Estimates for ideal, clean interfaces

surrogate r2SCAN+rVV10 gives F-43m BAs(110) on Pn-3m Ag2O(110) a work of separation of 1.35 J/m^2.
surrogate r2SCAN+rVV10 predicts that P4_2/mnm titanium dioxide (110)/F-43m ScPdSb (110) has a work of separation of 1.76 J/m^2.
surrogate r2SCAN+rVV10 predicts that P2/c scandium tantalate (110)/Fm-3m strontium oxide (100) has a work of separation of 0.97 J/m^2.
surrogate r2SCAN+rVV10 predicts that P2/c yttrium tantalate (010)/R-3m strontium nitride iodide (0001) has a work of separation of 0.25 J/m^2.